Estimated by a model fitted to DFT

Crystal & Method & Remark & Work of separation [J/m²] \\
\hline
C2221 Y3TaO7(110) on R-3m Sb2Te3(0001) & ML-predicted r²SCAN+rVV10 & - & 0.37 \\
Fm$\bar{3}$m TiN(100)/P6$_{3}$/mmc Tb(10$\bar{1}$0) stack & ML-predicted r²SCAN+rVV10 & - & 2.27 \\
Pm$\bar{3}$m MgAg(110)/P2$_{1}$2$_{1}$2$_{1}$ BeO$_{2}$H$_{2}$(001) stack & ML-predicted r²SCAN+rVV10 & this method failed a lab check: work of separation & 0.67 \\
Pm$\bar{3}$m CoAl(110)/Fm$\bar{3}$m InTe(111) stack & ML-predicted r²SCAN+rVV10 & - & 1.86 \\
Pm$\bar{3}$m TiTc(111)/P6$_{3}$/mmc Na$_{3}$As(10$\bar{1}$0) stack & ML-predicted r²SCAN+rVV10 & this method failed a lab check: work of separation & 1.2 \\
P4/mmm NbRu(101)/Pm$\bar{3}$m LuPd(100) stack & ML-predicted r²SCAN+rVV10 & - & 3.5 \\
P6$_{2}$22 NbGe$_{2}$(10$\bar{1}$1)/P6$_{3}$/mmc Os(10$\bar{1}$1) stack & ML-predicted r²SCAN+rVV10 & - & 4.98 \\
Pnma MoGe$_{2}$(001)/R$\bar{3}$m Tl$_{2}$O(0001) stack & ML-predicted r²SCAN+rVV10 & this method failed a lab check: work of separation & 1.13 \\
Pm$\bar{3}$m PaIr$_{3}$(100)/R$\bar{3}$m NaHoS$_{2}$(10$\bar{1}$4) stack & ML-predicted r²SCAN+rVV10 & this method failed a lab check: work of separation & 1.84 \\
Fm$\bar{3}$m Ir(110)/I$\bar{4}$2d CuInSe$_{2}$(110) stack & ML-predicted r²SCAN+rVV10 & this method failed a lab check: work of separation & 2.56 \\
Im-3m Nb(110) on P63/m LaBr3(10-10) & ML-predicted r²SCAN+rVV10 & this method failed a lab check: work of separation & 0.66 \\
Pnma TiSi(210) on P63/mmc Mg(10-10) & ML-predicted r²SCAN+rVV10 & - & 1.88 \\
P6$_{3}$/mmc Co(10$\bar{1}$1)/Pmn2$_{1}$ Cu$_{3}$AsS$_{4}$(010) stack & ML-predicted r²SCAN+rVV10 & this method failed a lab check: work of separation & 2.51 \\
Pm$\bar{3}$m VRh$_{3}$(110)/I4/mmm TaNi$_{2}$(110) stack & ML-predicted r²SCAN+rVV10 & - & 4.86 \\
Cmcm CaPtO$_{3}$(110)/Pca2$_{1}$ ZrO$_{2}$(100) stack & ML-predicted r²SCAN+rVV10 & - & 2.15 \\
Fm$\bar{3}$m Co$_{2}$MnSi(110)/Pm$\bar{3}$m BaMoO$_{3}$(100) stack & ML-predicted r²SCAN+rVV10 & - & 2.11 \\
P4/mmm NbIr(101)/Pm$\bar{3}$m TmMg(100) stack & ML-predicted r²SCAN+rVV10 & - & 3.4 \\
P6$_{3}$/mmc Zr$_{3}$Al$_{3}$C$_{5}$(0001)/Fd$\bar{3}$m YNi$_{2}$(111) stack & ML-predicted r²SCAN+rVV10 & - & 2.6 \\
Rb₂PtCl₆(111)/InSiTe₃(0001) & ML-predicted r²SCAN+rVV10 & - & 0.28 \\
Cmcm YGe(001) on C2/m Sr2Ru3O10(100) & ML-predicted r²SCAN+rVV10 & - & 2.9 \\
Immm CsO(011)/Pnna GeAsSe(001) stack & ML-predicted r²SCAN+rVV10 & - & 0.27 \\
I4/m Nb$_{4}$N$_{5}$(100)/Fm$\bar{3}$m NdTe(100) stack & ML-predicted r²SCAN+rVV10 & - & 1.87 \\
I4$_{1}$/amd Zr$_{9}$S$_{2}$(101)/R$\bar{3}$m HgIn(01$\bar{1}$2) stack & ML-predicted r²SCAN+rVV10 & - & 2.57 \\
Co(0001) on V2C(110) (ζ-Fe2N structure) & ML-predicted r²SCAN+rVV10 & this method has passed no lab check, and failed one on pairs that react & 4.15 \\
Cmcm ScGe(001) on Fm-3m Cu(100) & ML-predicted r²SCAN+rVV10 & - & 2.49 \\
Fm$\bar{3}$m NaF(100)/F$\bar{4}$3m DyNiSb(100) stack & ML-predicted r²SCAN+rVV10 & - & 0.64 \\
P6$_{3}$/mmc ZrNi$_{3}$(10$\bar{1}$0)/I4$_{1}$/a AgTcO$_{4}$(101) stack & ML-predicted r²SCAN+rVV10 & this method failed a lab check: work of separation & 2.68 \\
Fm$\bar{3}$m Pd(100)/I$\bar{4}$2d AgInS$_{2}$(110) stack & ML-predicted r²SCAN+rVV10 & this method failed a lab check: work of separation & 2.21 \\
Ni(001)/scheelite-structured LiYF$_{4}$(112) stack & ML-predicted r²SCAN+rVV10 & this method failed a lab check: a work of adhesion's change between two substrates & 0.69 \\
I4/m Nb4N5(100) on Cmcm Nb2B3(010) & ML-predicted r²SCAN+rVV10 & - & 3.05 \\
P6$_{3}$/mmc Co(0001)/Fm$\bar{3}$m Rb$_{2}$Te(110) stack & ML-predicted r²SCAN+rVV10 & this method failed a lab check: work of separation & 0.8 \\
P-6m2 MoC(11-20) on P63/mmc Co(0001) & ML-predicted r²SCAN+rVV10 & - & 4.14 \\